Properties predicted by machine learning for possibly hypothetical materials (not simulated directly)

a-Si0.84Nb0.16O0.532N1.032 by ML-r²SCAN with HSE06's shift (remark: a learned potential made the glass; this method failed a lab check) -> estimated optical band gap (Tauc) 3.35 eV
Cu2Ti7O15 (P21/m), (001) surface by ML-RPBE -> hydrogen adsorption energy calculated with the RPBE functional 0.36 eV
BaH2NiV2O8 (P-3), V vacancy by ML-r²SCAN with HSE06 band edges (remark: further charges may be stable) -> trap level E_t − E_v (1-/0) 2.48 eV
SrGe7P12 (R-3, No. 148) by ML-r²SCAN -> hole effective mass 0.60 m_e